Approximate values from a learned model for possibly hypothetical materials (not calculations):

compound, method, remark, density [g/cm³]
"glassy In–Si–As–S (7 at.% In, 7 at.% Si, 3 at.% As and 83 at.% S)", ML-r²SCAN+rVV10, a learned potential made the glass, 2.41